Estimates, from a fitted model

# ML-estimated volume per atom [Å³]; ML-estimated melting temperature T_m [kelvin]; ML-estimated formation energy [eV/atom]; ML-estimated highest zone-center phonon frequency [THz]
Si$_5$H$_{15}$P$_2$NbO$_6$: 12.79 474 -0.89 74.2
ZrAu$_5$: 17.52 1421 -0.34 5.59
CdOs$_2$Cs$_{12}$S$_{18}$O$_6$F$_{12}$: 26.2 663 -1.60 28.8
MoFe: 13.24 1797 0.02 8.16
Na$_2$Ho$_2$Ti$_3$O$_{10}$: 11.75 1879 -3.30 25.2
Zr$_6$I$_{10}$O$_7$: 26.3 1228 -2.29 19.3
Re$_2$C$_3$I$_{3.92}$Br$_{0.08}$O$_3$: 26.0 723 -0.46 46.0
TlCu$_{1.9}$Fe$_{0.1}$Se$_2$: 21.3 887 -0.25 6.60
InIr$_6$FeI$_{14}$: 31.5 832 -0.25 7.07
Rb2PbS2: 34.2 974 -1.02 7.67
YZn$_{0.05}$Co$_{0.95}$B$_5$O$_{10}$: 8.92 1467 -2.78 40.2
Dy$_2$Se$_{11}$Te$_4$: 27.3 913 -0.60 6.78
NaMn(SeO4)2: 13.46 854 -1.26 28.9
Mo2Mn3Ag9P7: 16.49 1128 -0.17 11.5
Cs0.144Rb1.656S: 37.2 991 -1.24 5.64
CeAs$_3$Ge (Pbca, no. 61): 23.1 1238 -0.72 8.26
Ca2Br: 32.2 1319 -1.30 6.04
CuAs$_2$H$_{12}$N$_2$O$_8$F$_2$: 9.45 534 -1.02 88.2
YbNaSe$_7$Cl$_2$: 26.9 756 -0.89 9.15
ZnGeF$_6$: 12.07 910 -2.74 19.9
Sr$_3$SmRu$_2$O$_9$: 13.56 1887 -2.51 22.1
CaCdB$_2$O$_5$: 11.41 1521 -2.62 42.2
NaHg$_2$BrO$_2$: 19.50 853 -0.91 17.8
Cu2Ge3H5N4ClO: 12.58 830 -0.40 70.3
Ba$_2$CrIO$_4$: 19.71 1862 -2.57 22.5
BaZnP$_2$H$_2$O$_8$: 11.66 1066 -2.40 63.7
GaRh$_2$: 13.75 1598 -0.48 7.59
Lu9Ga3Hg2O20: 13.20 1942 -3.12 21.5
Mn$_3$Cu$_6$Si$_2$Ge$_3$Se$_{16}$: 22.6 1042 -0.48 12.9
Fe$_2$Sn$_{15}$Sr$_3$: 25.8 872 -0.30 5.64
Te4P2SO2F12: 18.41 435 -1.96 36.5
Cr$_3$W: 12.81 2362 0.05 9.55